# Approximate values from a learned model for real and hypothetical materials (not calculations)

- PdAg40Au15 [P1]: ML-DFT-r2SCAN bulk modulus 117 GPa
- Zr₃Cu₂ [P4/mmm]: ML-DFT-r2SCAN bulk modulus 116 GPa